These calculated values have been blurred a little, so none is exact

Si on Al's site next to a vacancy of O in rhombohedral LaAlO3 (R-3c) was studied in approximate HSE06, where its triple donor level (+2/+3) above E$_{v}$ equals 3.17 eV.
O$_{i}$–Ge$_{Zr}$ in monoclinic ZrO$_{2}$ was studied in approximate HSE06, where its association energy for (Ge$_{Zr}$–O$_{i}$)′′′′ formed from Ge$_{Zr}$′′ + O$_{i}$′′ (positive means attraction) equals 0.04 eV.
Within approximate HSE06, P$_{Si}$–C$_{Si}$ in 4H-SiC is found to have a transition level (-1/+1) above E$_{v}$ of 3.4 eV.
Sr on Hf's site next to W on Hf's site in HfZrO4 (Pc) (an ordered alloy) was studied in approximate HSE06, where its acceptor level (-1/0) above E$_{v}$ equals 3.15 eV.
V$_{O}$–Mg$_{Sc}$ in cubic Sc$_{2}$O$_{3}$ was studied in approximate HSE06, where its association energy for (Mg$_{Sc}$–v$_{O}$)$^{×}$ formed from Mg$_{Sc}$′ + v$_{O}^{•}$ (positive means attraction) equals 0.16 eV.
Within approximate HSE06, Sr on Hf's site next to Ti on Hf's site in HfO2 (Pca21) is found to have an association energy for (Sr$_{Hf}$–Ti$_{Hf}$)′′′′ formed from Sr$_{Hf}$′′ + Ti$_{Hf}$′′ (positive means attraction) of -0.55 eV.
Mg interstitial migration in β-Si$_{3}$N$_{4}$ (+2 charge state) was studied in approximate r2SCAN, where its [0 0 1] migration barrier equals 0.34 eV.
Y$_{Al}$–Li$_{Al}$ in AlN was studied in approximate HSE06, where its double acceptor level (-2/-1) above E$_{v}$ equals 2.36 eV.
Within approximate r2SCAN, Ca interstitial migration in MgO (+2 charge state) (remark: r2SCAN's barrier changed by -0.37 eV from the smaller supercell to the larger, so it may not be converged in the cell's size; In r2SCAN a form with the displaced host atom further from the guest, or the host further rearranged, lies up to 0.2 eV below the lowest compact form) is found to have a barrier to long-range migration in three dimensions of 1.59 eV.
Cu interstitial migration in β-Ga$_{2}$O$_{3}$ (+2 charge state, unpaired electrons: 1) was studied in approximate r2SCAN, where its [0 1 0] migration barrier equals 0.21 eV.
Within approximate HSE06, N$_{O}$–Mg$_{Zn}$ in ZnO is found to have an association energy for (Mg$_{Zn}$–N$_{O}$)′ formed from Mg$_{Zn}^{×}$ + N$_{O}$′ (positive means attraction) of -0.68 eV.
V$_{W}$–N$_{Se}$ in 2H-WSe$_{2}$ was studied in approximate HSE06 (remark: N_Se–v_W(0) is lower with its parts further apart; at or just beyond a band edge in HSE06), where its donor level (0/+1) below E$_{c}$ equals 1.35 eV.